ML-r2SCAN predicts that Ti in Cu at 550 K has a Gibbs energy of GB segregation of -0.44 eV.
ML-r2SCAN predicts that Ir in Mo at 400 K has a Gibbs energy of GB segregation of -1.31 eV.
ML-r2SCAN predicts that platinum containing dissolved technetium at 750 kelvin has a Gibbs energy of GB segregation of 0.02 eV.
ML-r2SCAN gives tungsten containing dissolved zinc at 500 kelvin a Gibbs energy of GB segregation of -0.93 eV.